Machine-learning estimates, not calculations

B2 TiRe(100) deposited on marcasite-type CuSe$_2$(010)
functional: surrogate r2SCAN+rVV10
work of separation W$_{sep}$: 3.6 J m-2

rhombohedral NaInS$_2$(10$\bar{1}$4) deposited on rhombohedral NaYS$_2$(10$\bar{1}$4)
functional: surrogate r2SCAN+rVV10
work of separation W$_{sep}$: 1.1 J m-2

B2 ErMg(111) deposited on CsCl-type PrCd(100)
functional: surrogate r2SCAN+rVV10
work of separation W$_{sep}$: 2.1 J m-2

Fm-3m Cs2GeF6(111) on Pm-3m SrMnO3(111)
functional: surrogate r2SCAN+rVV10
work of separation W$_{sep}$: 0.5 J m-2

cubic TiW(100) [bcc (100)] deposited on cubic PbTe(110)
functional: surrogate r2SCAN+rVV10
remark: this method failed a lab check: work of separation
work of separation W$_{sep}$: 1.8 J m-2

Fm-3m Au(110) on P-3m1 HfTe2(0001)
functional: surrogate r2SCAN+rVV10
work of separation W$_{sep}$: 0.9 J m-2

cubic PbTiO$_3$(100) deposited on α-NdB$_3$O$_6$(10$\bar{1}$)
functional: surrogate r2SCAN+rVV10
work of separation W$_{sep}$: 1.1 J m-2

hexagonal Sr(10$\bar{1}$0) deposited on orthorhombic CsS(101)
functional: surrogate r2SCAN+rVV10
remark: this method failed a lab check: work of separation
work of separation W$_{sep}$: 1.8 J m-2

orthorhombic SrSn(010) deposited on C40 NbGe$_2$(10$\bar{1}$0)
functional: surrogate r2SCAN+rVV10
work of separation W$_{sep}$: 1.6 J m-2

Fm-3m Ag(100) on P63/mmc NiSb(10-10)
functional: surrogate r2SCAN+rVV10
work of separation W$_{sep}$: 1.4 J m-2

L12 CuAu$_3$(110) deposited on tetragonal Zr$_3$Te(110)
functional: surrogate r2SCAN+rVV10
work of separation W$_{sep}$: 4.3 J m-2

I4/m Hf5Te4(110) on C2/m NbSb2(10-1)
functional: surrogate r2SCAN+rVV10
work of separation W$_{sep}$: 1 J m-2

P63/mmc Ti2GaC(0001) on P63/mmc Hf(0001)
functional: surrogate r2SCAN+rVV10
work of separation W$_{sep}$: 4.4 J m-2

Ni$_2$B(101) covered by Cd(0001)
functional: surrogate r2SCAN+rVV10
remark: this method has passed no lab check, and failed one on pairs that react
work of separation W$_{sep}$: 2.5 J m-2

cubic TiN(100) deposited on cubic FeNi$_3$(110)
functional: surrogate r2SCAN+rVV10
work of separation W$_{sep}$: 2.6 J m-2

hexagonal Hf(0001) deposited on cubic AlP(100)
functional: surrogate r2SCAN+rVV10
remark: this method failed a lab check: work of separation
work of separation W$_{sep}$: 3 J m-2

tetragonal ZrSiSe(001) deposited on monoclinic TaSb$_2$(10$\bar{1}$)
functional: surrogate r2SCAN+rVV10
work of separation W$_{sep}$: 0.5 J m-2

I-42d CuInS2(110) on Fm-3m Li2Te(110)
functional: surrogate r2SCAN+rVV10
work of separation W$_{sep}$: 0.5 J m-2

cubic V$_3$Ge(111) deposited on hexagonal MoSe$_2$(0001)
functional: surrogate r2SCAN+rVV10
remark: this method failed a lab check: work of separation
work of separation W$_{sep}$: 1.4 J m-2

R-3m LiPb(11-20) on R-3c Cr2O3(0001)
functional: surrogate r2SCAN+rVV10
remark: this method failed a lab check: work of separation
work of separation W$_{sep}$: 2.1 J m-2

monoclinic Nb$_2$O$_5$(100) deposited on trigonal SrMg$_2$N$_2$(0001)
functional: surrogate r2SCAN+rVV10
work of separation W$_{sep}$: 1 J m-2

Pm-3m TmIn3(100) on P-6m2 MoP(10-10)
functional: surrogate r2SCAN+rVV10
work of separation W$_{sep}$: 2.6 J m-2

orthorhombic TiSi(001) deposited on tetragonal Ti$_3$Ge(101)
functional: surrogate r2SCAN+rVV10
work of separation W$_{sep}$: 3.2 J m-2

tetragonal Cu2ZnGeS4 (110) on orthorhombic LiC (011)
functional: surrogate r2SCAN+rVV10
work of separation W$_{sep}$: 0.9 J m-2